Estimates, from a fitted model

For each compound: ML-estimated fundamental gap [eV]; ML-estimated atomic volume Ω [Å³]
CdGa2Se2S2: 2.90 23.9
Sm(GaS2)3: 2.65 21.5
Cr2NiSe4: 0.63 18.07
Rb2Sn(SbSe3)2: 1.35 31.5
Ge3HgS8Tl2: 2.36 24.8
Cd2Co2O7: 1.27 11.64
Cs3Sb1.49Tm0.51Br9: 2.54 37.6
K4P2O7: 6.31 16.47
In0.02TeZn0.98: 2.25 28.2
Sn0.1Ge0.9Se: 1.08 23.9
Bi2ReClO2: 1.21 20.0
Ag2Te2O7: 1.84 13.31
CsSr0.8Eu0.2Br3: 3.84 41.0
La0.9Y0.1H3: 2.02 11.06
Li0.5Sn0.8Ge0.2Pb1.75S4: 1.68 24.2
Li0.04Na0.96IO3: 4.37 15.25
Sr4B6TeO16: 4.67 12.09
Li2EuBi0.5Ge0.5S4: 1.81 21.0
AgGa(SiSe3)2: 2.46 24.0
LaHS2: 3.20 20.7
SnS0.58Te0.42: 0.70 27.5
Cs0.1Rb0.9Cl: 8.17 36.4
Ca1.8Cu4.2V2O11: 2.10 12.28
Ca2CoGe1.7Si0.3O7: 3.51 13.40